Predictions of a model fitted to DFT for materials that may not exist (not calculations).

Calculations on cubic Sc5AgTe8 (F-43m) with ML-r²SCAN yield an electronic permittivity by r2SCAN of 9.
Calculations on TiMnCoSi (F-43m) with ML-r²SCAN yield a static permittivity of 53.
Calculations on orthorhombic SnAg3Zn2Sr2Na (Pmc21) with ML-r²SCAN yield an energy of formation of -0.3 eV per atom.
Calculations on a Sn0.8P0.2O2.1/4H-SiC stack with ML-r2SCAN with hybrid band edges (remark: a learned potential made the glass; this method failed a lab check) yield an electron barrier of -1.4 eV.
Calculations on orthorhombic TiCo2O5 (310) (Cmc21) with ML-r2SCAN+rVV10 yield an ionization potential of 5.9 eV.
Calculations on K-site Sb in tetragonal PdK3H3 (P42/mnm) with ML-HSE (remark: further charges may be stable) yield a transition level above valence band (0/-1) of 2.3 eV.
Calculations on the neutral N vacancy in tetragonal V3TaSr8N12 (I4/mmm) (μ_N at the N-rich limit) with ML-r²SCAN yield a defect formation energy of 2.5 eV.
With an ML model of a dielectric-dependent hybrid+SOC, we obtain for the β-Al0.5In0.5GaO3/β-Al1.25In0.5Ga0.25O3 heterojunction grown on β-Al0.25Ga1.75O3(−201) (remark: this method failed a lab check) a hole barrier from the first layer into the second of 0.3 eV.
With ML-r2SCAN+U, we obtain for Mg3Sb4O6F6 (R3) (at 300 K) an isotopically pure lattice thermal conductivity of 2.8 W/(m K).
Calculations on amorphous Si51Mg43La6 oxynitride with 15% N with ML-r2SCAN+rVV10 (remark: a learned potential made the glass) yield a Young's modulus of 110 GPa.
Calculations on the MgS0.875Te0.125/Si0.71875Ge0.1875Sn0.09375 heterojunction grown on GaAs(110) with ML-HSE06+SOC (remark: this method failed a lab check) yield an electron barrier from the first layer into the second of -0.6 eV.
Calculations on the Ho2O2Se (0001)/K3As (0001) interface with ML-r2SCAN+rVV10 (remark: this method failed a lab check) yield a work of separation of 0.3 J/m².
Calculations on monoclinic LuRbCl4 (P21/m) with ML-r²SCAN yield an electronic permittivity of 2.7.
With ML-r2SCAN+rVV10 with HSE06 band edges, we obtain for the RbAu (110)/SrTe (100) heterojunction, coincidence cell 2 a valence offset (film less substrate) of 0.8 eV.
Calculations on Pt (111) on top of Nb-terminated NbB2 (0001) (aluminium diboride structure) with ML-r2SCAN+rVV10 (remark: this method failed a lab check) yield a work of separation of 6.0 J/m².
With ML-r2SCAN+rVV10, we obtain for the neutral Te vacancy in tetragonal Ga2MgTe4 (I-4) (μ_Te at the Te-rich limit) a defect formation energy of 2.4 eV.